Learned estimates of DFT results for real and hypothetical materials (not first-principles results):

crystal & space group & system & functional & remark & result \\
\hline
rock-salt germanium arsenide & - & neutral As vacancy (V_As), at the As-rich extreme & ML-DFT-r2SCAN & - & formation energy E_f 0.93 eV \\
film of Fm-3m LiBr (110) on R-3m YOF (0001) & - & - & ML-r2SCAN+rVV10 with HSE06 band edges & - & valence band lineup (film measured from the substrate) 1.06 eV \\
InAs (indium arsenide) & F-43m & interstitial Ag (Ag_i) & an ML model of the study of a defect (r2SCAN+rVV10, against HSE06's band edges) & further charges may be stable & E_form (mid-gap Fermi level, growth conditions favoring the defect) 0.82 eV \\
maslovite (BiPtTe) & - & - & ML-r2SCAN+rVV10 & - & K0 101 GPa \\
amorphous Al31.2Sr6.4Si5.1O44.6N12.6 & - & - & ML-r2SCAN+rVV10 & a learned potential made the glass & formation energy per atom -2.76 eV per atom \\
P63/mmc Zr(10-10) on Pm-3m HoTl(111) & - & - & ML-r2SCAN+rVV10 & this method failed a lab check & W_sep 2.74 J m-2 \\
NaTi2In4 & R-3m & - & ML-r2SCAN+rVV10 & - & K0 50.5 GPa \\
Cd3Cu2Ni4C3Se12 & P1 & - & ML-DFT-r2SCAN & - & modulus of rigidity 21.7 GPa \\
amorphous Hf13.7Zr8.9Al6.2Si5.5O65.6 & - & - & ML-r2SCAN with HSE06's shift & a learned potential made the glass; this method failed a lab check & predicted Tauc-plot optical bandgap 5.47 eV \\
LiTa3O8 & P21/c & (21-1) surface & ML-DFT-r2SCAN & - & valence band maximum below the vacuum level 8.13 eV \\
1L MoS2 supported on Co (0001) & - & - & ML-r2SCAN+rVV10 with HSE06 band edges & this method failed a lab check & n-type Schottky barrier 0.68 eV \\
O2RhN & P63/mmc & (10-10) surface & ML-RPBE & - & Ead of H using RPBE -0.50 eV \\
amorphous antimony-selenium (11 at.% Sb and 89 at.% Se) & - & - & ML-DFT-r2SCAN & a learned potential made the glass & static k value 11.7 \\
Na3Li2TcO6 & P-1 & carriers: holes & ML-HSE06 with spin-orbit coupling where it matters, averaged at 300 K, over all directions & - & HSE06 mean hole effective mass mh* 6.8 mₑ \\
AgGe8H8C4N2O4 & P-1 & - & ML-DFT-HSE06 & - & predicted VBM–CBM gap 3.02 eV \\
amorphous tantalum-silicon-boron (48 at.% Ta, 44 at.% Si and 8 at.% B, ρ = 2.736 g/cm³) & - & - & ML-r2SCAN+rVV10 & a learned potential made the glass & formation energy per atom 0.03 eV per atom \\
amorphous Ge14Si28Sb9Se49 & - & - & ML-DFT-r2SCAN & a learned potential made the glass & static k value 11.0 \\
amorphous SiO$_{2}$-Ta$_{2}$O$_{5}$ (molar ratio 75:25) & - & - & ML-DFT-r2SCAN & a learned potential made the glass & formation energy per atom -2.92 eV per atom \\
CsAgUS3 & Cmcm & F substitutional on S (F_S) & ML-r2SCAN+rVV10 with HSE06 band edges & further charges may be stable & (0/-1) defect level above the top of the valence band 1.93 eV \\
AuS2Br2 & P-1 & - & ML-DFT-HSE06 & - & predicted VBM–CBM gap 1.19 eV \\
YTa5C6(20-1) & C2/m & - & ML-DFT-r2SCAN & - & fluorine adsorption energy calculated with the r²SCAN functional -1.98 eV \\
PbSn0.5Ti0.5O3/LuBiO3 on KTa0.5Sb0.5O3(001) & - & - & an ML model of a dielectric-dependent hybrid + SOC & this method failed a lab check & conduction band lineup (second layer measured from the first layer) 0.87 eV \\
K2Pb2Te3 & I2_13 & - & ML-DFT-HSE06 & - & predicted VBM–CBM gap 1.51 eV \\
FeAu2CuN & P4/mmm & - & ML-DFT-r2SCAN & - & formation energy from the elements 0.08 eV per atom \\